Estimated by a model fitted to DFT

According to ML-estimated r2SCAN+rVV10, hexagonal Re(0001) on CsCl-type ErMg(111) has a separation work of 3.37 J/m².

According to ML-estimated r2SCAN+rVV10, body-centered cubic W(110) on cubic TiW(111) [bcc (111)] has a separation work of 4.94 J/m².

At the ML-estimated r2SCAN+rVV10 level, Ni(001) in contact with SrHfO$_{3}$(001) (orthorhombic perovskite type) (remark: this method failed a lab check: a work of adhesion's change between two substrates) shows an ideal work of separation (W$_{sep}$) of 1.78 J/m².

According to ML-estimated r2SCAN+rVV10, cubic Nb$_{3}$Sn(100) on hexagonal ZrB$_{2}$(0001) has a separation work of 4.77 J/m².

At the ML-estimated r2SCAN+rVV10 level, hexagonal WN(0001) on WC-type ZrTe(11$\bar{2}$0) shows a separation work of 3.13 J/m².

At the ML-estimated r2SCAN+rVV10 level, I41/amd WB(001) on I4/m Ti5Se4(110) shows a separation work of 1.66 J/m².

At the ML-estimated r2SCAN+rVV10 level, orthorhombic ZrPtGe(100) on trigonal AgScSe$_{2}$(10$\bar{1}$4) (remark: this method failed a lab check: work of separation) shows a separation work of 2.7 J/m².

According to ML-estimated r2SCAN+rVV10, Fd-3m HfW2(100) on Fm-3m BaO(100) (remark: this method failed a lab check: work of separation) has a separation work of 1.95 J/m².